{"compound": "strontium ruthenium fluoride (Sr2RuF8)", "space_group": "C2/m, #12", "system": "(021) facet", "method": "ML-r²SCAN", "specific surface energy [J m⁻²]": 0.4}
{"compound": "Sc3Os/HfO2 stack, with 2 O/nm² at the interface", "method": "ML-r²SCAN", "remark": "a learned potential made the glass", "unrelaxed W_sep [J m⁻²]": 3.9}
{"compound": "Ba6NAg2", "space_group": "P21/c", "method": "ML-r²SCAN", "estimated energy band gap [eV]": 0.0}
{"compound": "CuZn (110) on MoSi2 (101)", "method": "ML-r²SCAN+rVV10", "remark": "this method failed a lab check", "ideal work of separation [J m⁻²]": 2.9}
{"compound": "silicon nitride (Si3N4)", "space_group": "Fd-3m, #227", "system": "sulfur replacing nitrogen (S_N)", "method": "ML-HSE", "remark": "further charges may be stable", "(0/+1) CTL above the VBM [eV]": 4.5}
{"compound": "Al2SeS2", "space_group": "I41md", "system": "N on S's site, in the growth that favours it most", "method": "ML-r²SCAN+rVV10 with HSE06 band edges", "remark": "further charges may be stable", "energy of defect formation with the Fermi level at the gap centre [eV]": 1.3}
{"compound": "K3La3PaS8", "space_group": "R-3m", "system": "K vacancy, in the growth that favours it most", "method": "ML-r²SCAN+rVV10 with HSE06 band edges", "remark": "further charges may be stable", "energy of defect formation with the Fermi level at the gap centre [eV]": 0.3}
{"compound": "LaLu2Si6N11", "space_group": "P4bm, #100", "method": "ML-r²SCAN", "bulk modulus B [GPa]": 168}
{"compound": "MgSnSb2", "space_group": "I-42d", "system": "Al on Sb's site", "method": "ML-HSE", "remark": "further charges may be stable", "(-1/0) CTL above the VBM [eV]": 0.4}
{"compound": "Fm-3m Cs2ZrCl6(110) on P3121 BaZnO2(01-12)", "method": "ML-r²SCAN+rVV10", "remark": "this method failed a lab check", "ideal work of separation [J m⁻²]": 0.6}
{"compound": "palladium vanadium telluride (PdVTe2)", "space_group": "Pmna, #53", "system": "Pd_i diffusion, path: the easiest", "method": "ML-r²SCAN on a learned potential's paths", "activation barrier for hopping [eV]": 0.5}
{"compound": "barium carbonate (BaCO3)", "space_group": "P-6c2, #188", "system": "(10-11) facet", "method": "ML-r²SCAN", "IP [eV]": 4.9}
{"compound": "ZrTe3/BeTe (110) interface", "method": "ML-r²SCAN", "interface energy [J m⁻²]": 0.6}
{"compound": "Y3Ti2Al9 intermetallic", "space_group": "Immm, #71", "method": "ML-r²SCAN", "ħω_p (r²SCAN) [eV]": 2.2}
{"compound": "Sc0.36Al0.31Si0.26Ti0.07O1.11N0.37 glass", "method": "ML-r²SCAN", "remark": "a learned potential made the glass", "energy of formation [eV atom⁻¹]": -2.8}
{"compound": "ZnCdS (Zn content 37.5%)/HgZnS (Hg content 31.25%) heterostructure, coherently strained to (001)-oriented GaAs", "method": "ML-HSE06 with spin–orbit coupling", "remark": "this method failed a lab check", "barrier height for holes going from Zn0.375Cd0.625S to Hg0.3125Zn0.6875S [eV]": -0.3}
{"compound": "bilayer InGe", "method": "ML-r²SCAN+rVV10", "remark": "this method failed a lab check", "W_sep [J m⁻²]": 0.35}
{"compound": "Ga2O3-SiO2-TiO2 glass (molar ratio 49.3:44.8:6)", "method": "ML-r²SCAN", "remark": "a learned potential made the glass", "energy of formation [eV atom⁻¹]": -2.5}
{"compound": "Al0.3125Ga0.6875As/MgS on Zn0.5625Cd0.4375Se(001)", "method": "ML-HSE06 with spin–orbit coupling", "remark": "this method failed a lab check", "barrier height for electrons going from Al0.3125Ga0.6875As to MgS [eV]": 0.5}
{"compound": "Ca2ZnSn", "space_group": "P21/m", "method": "ML-r²SCAN", "plasma frequency [eV]": 1.1}
{"compound": "BaAl2(P2O7)2", "space_group": "P-1, #2", "system": "rhodium replacing oxygen (Rh_O)", "method": "ML-HSE", "remark": "further charges may be stable", "(-1/0) CTL above the VBM [eV]": 4.6}
{"compound": "R-3m Sb(0001) on P-3m1 MgI2(0001), fit 2", "method": "ML-r²SCAN+rVV10", "remark": "this method failed a lab check", "ideal work of separation [J m⁻²]": 0.2}
{"compound": "P-421c Pd4Se(001) on I4/mmm Ca4As2O(001)", "method": "ML-r²SCAN+rVV10", "remark": "this method failed a lab check", "ideal work of separation [J m⁻²]": 2.2}
{"compound": "La4Pa2Ga6Cu3Si3", "space_group": "P3m1, #156", "method": "ML-r²SCAN", "rigidity modulus [GPa]": 53}
{"compound": "glassy Fe37Co35B16Ga12", "method": "ML-r²SCAN", "remark": "a learned potential made the glass; the modulus is about 15% above a fully relaxed glass's", "Young's modulus of elasticity [GPa]": 155}
{"compound": "Ag(Zn) alloy at 900 K", "method": "ML-r²SCAN", "grain-boundary segregation free energy ΔG_seg [eV]": -0.1}
{"compound": "Y4Ni3Rh intermetallic", "space_group": "Pmm2, #25", "method": "ML-r²SCAN", "rigidity modulus [GPa]": 25}
{"compound": "IrPSe", "space_group": "Pmn2_1, #31", "system": "(010) facet, from the bulk band edges", "method": "ML-r²SCAN+rVV10", "IP [eV]": 5.6}
{"compound": "rubidium aluminum selenide (RbAlSe2)", "space_group": "I-42d, #122", "method": "ML-r²SCAN", "estimated energy band gap [eV]": 3.3}
{"compound": "barium zinc oxysulfide (BaZnOS)", "space_group": "P6_3mc, #186", "system": "Zn_i diffusion, ion charge: 3, path: the easiest", "method": "ML-r²SCAN on a learned potential's paths", "activation barrier for hopping [eV]": 0.5}
{"compound": "Mg3CaSb2N6", "space_group": "P21", "system": "(001) surface", "method": "ML-RPBE", "E_ads(O) from RPBE [eV]": 1.5}
{"compound": "YIr/Cd2SeTe (001) interface", "method": "ML-r²SCAN", "interface energy [J m⁻²]": -0.6}